Estimates, from a fitted model

Columns: ML-estimated bulk modulus [GPa]; ML-estimated thermal expansion coefficient α [10⁻⁶ K⁻¹]; ML-estimated Young modulus [GPa]; ML-estimated highest phonon frequency [cm^-1]; ML-estimated Debye temperature Θ_D [K]
C2/m H2RuO3, 90, 14.2, 110, 2259, 448
PI5, 9, 34.3, 12.3, 364, 97.0
Fe2Se3O12, 47, 11.2, 74, 971, 367
R3m IBi3Se, 35, 18.6, 35.5, 159, 132
Al0.89B1.9Te0.1, 160, 9.7, 260, 980, 807
Mn0.996Fe0.003Hg0.001IrO3, 210, 6.8, 177, 641, 404
InN2, 160, 8.3, 212, 1085, 455
CuB2I2F18, 13, 25.2, 20.3, 1061, 203